ML estimates for materials that may not exist.

According to ML-r2SCAN+rVV10 with HSE06 band edges, the proustite Ag3AsS3(11-20)/cubic InP(110) interface has a VBO (Ag3AsS3 relative to InP) of 0.2 eV.